RhGeBi (space group C2) was studied in ML-r2SCAN+rVV10, where its estimated energy gap equals 0.00 eV.
La2GePtO7 (space group #227) was studied in ML-DFT (r2SCAN), where its estimated energy gap equals 1.24 eV.
the a-SiO2/a-HfO2 interface with Lu–Th oxide interlayer (cation ratio 50:50) was studied in ML-DFT (r2SCAN) (remark: a learned potential made the glass; this method failed a lab check; the HfO2 is largely crystalline), where its V_th shift equals -0.285 V.
The (10-2) face of silver beryllium oxide AgBe35O36 (space group #5) (from the bulk band edges) was studied in ML-hybrid DFT (HSE06), where its ionisation energy equals 7.00 eV.
Within ML-DFT (r2SCAN), Y3NTe3 (space group #62) is found to have a shear modulus of elasticity of 23.8 GPa.
largely disordered PtY on amorphous SiO2 was studied in ML-DFT (r2SCAN) (remark: a learned potential made the glass), where its unrelaxed W_sep equals 2.79 J/m2.
the BAs(001)–HfGa3 interface was studied in ML-r2SCAN with HSE06 band edges (remark: this method failed a lab check), where its Schottky barrier to the conduction band equals 1.18 eV.
Within ML-DFT (r2SCAN), Y5At3 (space group #8) is found to have a formation energy of -0.77 eV per atom.
Within ML-DFT (r2SCAN), Ca2MnSn2As2O2 (105) (space group #139) is found to have a workfunction of 3.60 eV.
the yttrium neptunium nitride Y5Np2N12 (space group #12) was studied in ML-hybrid DFT (HSE06), where its estimated energy gap equals 0.91 eV.
Within ML-DFT (r2SCAN), LiInS2 (space group R-3m) is found to have an α_V/3 at 300 K of 24.2 ×10⁻⁶ K⁻¹.
Within ML-DFT (r2SCAN), Sc5Cu8N3O4 (space group #71) is found to have a plasma frequency of 2.98 eV.
Within ML-r2SCAN+rVV10 with HSE06 band edges, N on Te's site in Zn2TeSe (space group R3m) (in the growth that favours it most) (remark: further charges may be stable) is found to have a defect formation energy E^f for a mid-gap Fermi level of 1.37 eV.
Within ML-DFT (r2SCAN), As in Cu at 650 K is found to have a GB segregation free energy of -0.60 eV.
The (0001) face of cobalt selenide CoSe (space group #194) was studied in ML-DFT (r2SCAN), where its workfunction equals 5.30 eV.
Ba8Hg4Te9Se3 (space group #9) was studied in ML-r2SCAN+rVV10, where its isotopically pure average lattice thermal conductivity at 300 K (r2SCAN, BTE) equals 0.40 W/(m·K).